Estimated by a model fitted to DFT

estimated r2SCAN+rVV10 predicts that CaPdF6(11-20) with a NiS(10-11) overlayer (remark: this method failed a lab check: work of separation) has an ideal work of separation (W_sep) of 0.86 J/m^2.
estimated r2SCAN+rVV10 gives Bi4Si3O12(110) with a DyH2(110) overlayer (remark: this method failed a lab check: work of separation) an ideal work of separation (W_sep) of 1.95 J/m^2.
estimated r2SCAN+rVV10 gives the TiO2(001) (anatase structure)/Bi(0001) interface (remark: this method failed a lab check: a work of adhesion's change between two substrates) a separation work of 0.34 J/m^2.
estimated r2SCAN+rVV10 predicts that the Li3PO4(010) (lithiophosphate structure)/Ir(001) interface (remark: this method failed a lab check: a work of adhesion's change between two substrates) has a separation work of 1.03 J/m^2.
estimated r2SCAN+rVV10 predicts that the TiSi(001) (FeB structure)/TiN(001) interface (remark: this method has passed no lab check, and failed one on pairs that react) has a separation work of 2.14 J/m^2.
estimated r2SCAN+rVV10 predicts that Pm-3m ZrRu(100) on Pbam Ru5Si3(100) has an ideal work of separation (W_sep) of 5.19 J/m^2.
estimated r2SCAN+rVV10 predicts that F-43m BN(110) on I4/mmm Ca4As2O(103) has an ideal work of separation (W_sep) of 0.88 J/m^2.
estimated r2SCAN+rVV10 predicts that MgV2O6(001) with a Nb3Si2(110) overlayer (remark: this method failed a lab check: work of separation) has an ideal work of separation (W_sep) of 2.67 J/m^2.
estimated r2SCAN+rVV10 gives NbB(111) with a PdSi(011) overlayer an ideal work of separation (W_sep) of 3.4 J/m^2.
estimated r2SCAN+rVV10 predicts that P4/nmm Ta2Se(001) on Fm-3m NbC(100) has an ideal work of separation (W_sep) of 0.78 J/m^2.
estimated r2SCAN+rVV10 predicts that Mg2NF(001) with a PdSe2(001) overlayer has an ideal work of separation (W_sep) of 0.66 J/m^2.
estimated r2SCAN+rVV10 predicts that Au(110) with a ThGe(100) overlayer has an ideal work of separation (W_sep) of 2.66 J/m^2.
estimated r2SCAN+rVV10 gives CuMnAs(001) with a Tm(10-10) overlayer an ideal work of separation (W_sep) of 3.31 J/m^2.
estimated r2SCAN+rVV10 predicts that I41/amd Sn(100) on Im-3m Cs(110) has an ideal work of separation (W_sep) of 0.7 J/m^2.
estimated r2SCAN+rVV10 predicts that TaMoN(001) with a NdS(100) overlayer has an ideal work of separation (W_sep) of 1.25 J/m^2.
estimated r2SCAN+rVV10 predicts that F-43m InP(110) on Pnma Na2S5(110) has an ideal work of separation (W_sep) of 0.39 J/m^2.
estimated r2SCAN+rVV10 gives trigonal Pr2O3(01-11) with a Be(0001) overlayer (remark: this method failed a lab check: work of separation) an ideal work of separation (W_sep) of 1.46 J/m^2.
estimated r2SCAN+rVV10 gives P63/mmc Ru(0001) on Fm-3m NdTe(100) an ideal work of separation (W_sep) of 2.38 J/m^2.
estimated r2SCAN+rVV10 predicts that P21/c MoO2(10-1) on Fd-3m YRh2(110) has an ideal work of separation (W_sep) of 2.84 J/m^2.
estimated r2SCAN+rVV10 gives Co2Si(001) with a PtGe(001) overlayer an ideal work of separation (W_sep) of 2.91 J/m^2.
estimated r2SCAN+rVV10 gives P-62m Pd2Si(11-21) on I4/mcm Mo5Ge3(101) an ideal work of separation (W_sep) of 3.36 J/m^2.
estimated r2SCAN+rVV10 predicts that cubic ZnS(110) with a TiAl(101) overlayer (remark: this method failed a lab check: work of separation) has an ideal work of separation (W_sep) of 1.56 J/m^2.
estimated r2SCAN+rVV10 gives Pb(100) with a Pt2Ge3(201) overlayer an ideal work of separation (W_sep) of 1.35 J/m^2.
estimated r2SCAN+rVV10 gives Ni3S2(10-11) with a Zr(0001) overlayer an ideal work of separation (W_sep) of 3.6 J/m^2.
estimated r2SCAN+rVV10 gives C2/m Ta2Te3(20-1) on Fd-3m HfMo2(100) an ideal work of separation (W_sep) of 1.83 J/m^2.
estimated r2SCAN+rVV10 predicts that BaMoO3(111) with a monoclinic MoO2(10-1) overlayer has an ideal work of separation (W_sep) of 3.16 J/m^2.
estimated r2SCAN+rVV10 predicts that CrB(010) with a cubic TaN(100) overlayer has an ideal work of separation (W_sep) of 3.7 J/m^2.
estimated r2SCAN+rVV10 predicts that TbHg(110) with an YPt3(111) overlayer has an ideal work of separation (W_sep) of 3.03 J/m^2.
estimated r2SCAN+rVV10 gives the N-terminated Ta2N(11−21) (ε-Fe2N structure)/Ni(001) interface (remark: this method has passed no lab check, and failed one on pairs that react) a separation work of 3.46 J/m^2.
estimated r2SCAN+rVV10 predicts that Sb(0001) with a NbGa3(101) overlayer has an ideal work of separation (W_sep) of 1.12 J/m^2.
estimated r2SCAN+rVV10 gives Ba2BiSbO6(10-11) with a Mg2NF(100) overlayer an ideal work of separation (W_sep) of 0.94 J/m^2.
estimated r2SCAN+rVV10 predicts that V8N(100) with a Bi4Se3(0001) overlayer has an ideal work of separation (W_sep) of 2.94 J/m^2.